Surrogate-model predictions (not simulated directly):

When the rock-salt MgO(100)/trigonal BaMg2Bi2(0001) interface is calculated with ML-r2SCAN+rVV10 with HSE06 band edges, the valence band lineup (MgO measured from BaMg2Bi2) is -3.87 eV. When the (101) surface plane of Al7InSb4As4 in P-1, triclinic is calculated with ML-RPBE, the E_ads(O) from RPBE is -0.41 eV. We ran ML-DFT (r2SCAN) on Sr10Ca5Ga12 in R-3, rhombohedral and found that its compression modulus is 30.1 GPa. When the (11-22) surface of Ca21Mg2Zn7Si7Ge in P-6m2 is calculated with ML-DFT (r2SCAN), the surface energy is 0.77 J/m^2. We ran ML-DFT (r2SCAN) on RaTiTeO6 in Pnma (temperature: 300) and found that its mean κ_lat at 300 K with no phonon–isotope scattering (r2SCAN phonon BTE) is 3.3 W/mK. We ran ML-r2SCAN+rVV10 on Re(0001) on V-ended V3Si(001) (A15 structure) (remark: this method failed a lab check) and found that its work of separation is 4.87 J/m^2. When the ScPt/N-terminated diamond(001) contact is calculated with ML-r2SCAN with HSE06 band edges (remark: this method failed a lab check), the Schottky barrier Φn is 3.58 eV. We ran ML-PBE0 on potassium erbium double sulfate in P21/c, monoclinic (remark: without LO-TO splitting) and found that its maximum zone-center phonon frequency (no LO-TO splitting) is 1301 cm⁻¹. We ran ML-DFT (r2SCAN) on Ir3Sb2 in P63/mmc and found that its compression modulus is 200 GPa. We ran ML-r2SCAN+rVV10 on CsK2PbI5 in I4/mcm and found that its E_f is -1.40 eV atom⁻¹. When S on Mn's site in Ni2MnS3 in P-3m1 is calculated with ML-DD-RSH-CAM (remark: further charges may be stable), the acceptor level (0/−) above Ev is 0.95 eV. We ran ML-DFT (r2SCAN) on the neutral Mn vacancy (VMn) in RbYMnSe3 in Cmcm, orthorhombic (under manganese-rich conditions) and found that its defect formation energy is 2.79 eV. When KNaIn2S4 in R-3m is calculated with ML-DFT (r2SCAN) (remark: without LO-TO splitting), the maximum zone-center phonon frequency (no LO-TO splitting) is 307 cm⁻¹. When LuZnS2O8 in P2/c, monoclinic is calculated with ML-r2SCAN+rVV10, the shear modulus of elasticity is 35.8 GPa. When K2TlSbTe3 in P2, monoclinic is calculated with ML-r2SCAN+U and PBEsol+U, the high-frequency dielectric constant ε∞ is 9.6. We ran ML-DFT (r2SCAN) on the Lu/Si(001) contact and found that its specific interfacial energy is -1.77 J/m^2. When a film of cubic CsPbF3(100) on cubic Li2S(111) is calculated with ML-r2SCAN+rVV10 (remark: this method failed a lab check), the work of separation is 0.71 J/m^2. When VOsB in Pbam, orthorhombic is calculated with ML-DFT (r2SCAN), the Drude plasma energy ħΩ_p is 2.90 eV. When C11H14O2S in P21, monoclinic is calculated with ML-r2SCAN+rVV10, the E_f is -0.17 eV atom⁻¹. When Se-site P (PSe) in thorium oxyselenide in P4/nmm, tetragonal is calculated with ML-DD-RSH-CAM (remark: further charges may be stable), the donor level (+/0) above Ev is 0.39 eV. We ran ML-r2SCAN+U on the (Ag_B + B_Ag) defect complex in silver orthoborate in R-3c, rhombohedral (charge: 0) and found that its antisite pair formation energy (nearby sites) is 3.54 eV. When a film of rhombohedral KPrS2(10-14) on rhombohedral CdCN2(11-20) is calculated with ML-r2SCAN+rVV10 (remark: this method failed a lab check), the work of separation is 0.71 J/m^2. We ran ML-HSE06 + SOC on the In0.125Ga0.875As0.1875Sb0.8125/GaAs0.0625Sb0.9375 heterojunction on InAs(001) (remark: this method failed a lab check) and found that its conduction band lineup (GaAs0.0625Sb0.9375 measured from In0.125Ga0.875As0.1875Sb0.8125) is 0.19 eV. When Zn2CoPd9 in P4/mmm, tetragonal is calculated with ML-DFT (r2SCAN), the predicted electronic band gap is 0.00 eV.